# Predictions of a model fitted to DFT for materials that may not exist

| Crystal | Symmetry | Case | Functional | VBM depth below vacuum [eV] |
|---|---|---|---|---|
| NaBrF4 | I4/mcm | (103) surface, from the bulk band edges | ML-HSE06 | 8.89 |
| Zn3TeSe2 | Cc | (010) surface, from the bulk band edges | ML-HSE06 | 5.96 |
| clinopyroxene manganese metagermanate | - | (100)-oriented surface, from the bulk band edges | ML-HSE06 | 5.19 |
| ZrP2Se6 | P42/m | (201)-oriented surface, from the bulk band edges | ML-r2SCAN | 5.87 |
| YbP5O14 | C2/c | (110)-oriented surface, from the bulk band edges | ML-HSE06 | 9.99 |
| CaPb2WO6 | P21/c | (001)-oriented surface, from the bulk band edges | ML-r2SCAN | 5.22 |
| Cs2Fe(SO4)2·6H2O | P21/c | (10-2)-oriented surface, from the bulk band edges | ML-HSE06 | 4.80 |
| Cu3NbO4 | I23 | (110)-oriented surface, from the bulk band edges | ML-r2SCAN | 5.30 |
| wurtzite cuprous hydride | - | (10-10)-oriented surface, from the bulk band edges | ML-r2SCAN | 4.49 |
| CsTlNiSb3O11 | Cmcm | (100)-oriented surface, from the bulk band edges | ML-r2SCAN | 6.48 |
| TlFeO(CO3) | P-1 | (114) surface, from the bulk band edges | ML-HSE06 | 6.87 |
| BaVO3Cl | Pnma | (112) surface, from the bulk band edges | ML-HSE06 | 8.01 |